Estimated by a model fitted to DFT

{"compound": "film of P63/mmc Nb2GaC (0001) on P21/c Pt5Se4 (001)", "method": "ML-estimated r2SCAN+rVV10", "work of separation [J/m2]": 3.38}
{"compound": "film of Fm-3m Ca (111) on Fm-3m Th (111)", "method": "ML-estimated r2SCAN+rVV10", "work of separation [J/m2]": 1.31}